Machine-learning estimates, not calculations

According to ML-predicted r2SCAN+rVV10, CaCu5-type ThIr5(0001) on cubic magnesium selenide (100) (remark: this method failed a lab check: work of separation) has an ideal work of separation (W_sep) of 1.95 J/m^2.

At the ML-predicted r2SCAN+rVV10 level, hexagonal aluminum nitride (11-20) on tetragonal KAgO(110) shows an ideal work of separation (W_sep) of 1.19 J/m^2.

According to ML-predicted r2SCAN+rVV10, orthorhombic Pt2Ge3(201) on C40 tantalum digermanide (10-10) has an ideal work of separation (W_sep) of 2.6 J/m^2.

At the ML-predicted r2SCAN+rVV10 level, columbite calcium metaniobate (010) on orthorhombic Gd3NbO7(100) shows an ideal work of separation (W_sep) of 1.85 J/m^2.